compound, space group, functional, static dielectric constant
CdInAlTe4 (cadmium indium aluminum telluride), No. 2, ML-r2SCAN and r2SCAN+rVV10, 10.5
HfNCl, Pmmn, ML-r2SCAN and r2SCAN+rVV10, 14.6
CaCo2O4 (calcium cobalt oxide), No. 62, ML-r2SCAN+U, 10.4
MgSnAs2 (magnesium tin arsenide), No. 122, ML-r²SCAN, 12.1
Fr4IrO4 (francium iridium oxide), No. 12, ML-r2SCAN and HSE06, 10.9
K2TlYO4 (potassium thallium yttrium oxide), No. 10, ML-r²SCAN, 14.4
LuYCu2O4 (lutetium yttrium copper oxide), No. 164, ML-r²SCAN, 10.6
B2 Cl4 Hg3 S2, No. 12, ML-HSEsol, 10.0